Estimates, from a fitted model

compound | ML-estimated band gap [eV]
Gd₃FO₄ = 5.9
Pd(ClO₃)₂ = 2.4
AgPH2SF6 = 5.0
Zn₁.₈₄Fe₀.₁₆TiO₄ = 2.8
HfS₁.₇₅Te₀.₂₅ = 1.1
P1̄ ZrTl₄Te₄ = 0.9
P21/c RbYSe2 = 3.2
Cd₃As₀.₉₅P₀.₀₅S₄Cl = 2.6
Pnma CaTiS₂.₇₅O₀.₂₅ = 1.0
Cd₁.₄InHg₀.₆SbTe₅ = 0.9
Ca₀.₉La₀.₁SnO₃ = 4.6
K2Ba9Zn2P8 = 1.3
Bi2Se2.8S0.2 = 0.51
R3m CuIn₀.₀₃C₀.₉₇SNI₀.₀₄ = 3.7
Tm2Te2.7O0.3 = 1.1
TlHoSe2 = 1.5
P21/c SbAs(SO4)2 = 4.5
Cs₂MgGe₃Te₈ = 1.0
Co₂IrO₄ = 1.1
Rb0.9In0.57Sn0.43Te2 = 1.2
GaN₀.₉₉₉₉C₀.₀₀₀₁ = 3.4
Tl₀.₈In₀.₉₅Sn₀.₀₅Se₂ = 1.7
Ca₂Cu₀.₉Cd₀.₁O₃ = 1.7
ZnSb₂Cl₈ = 3.8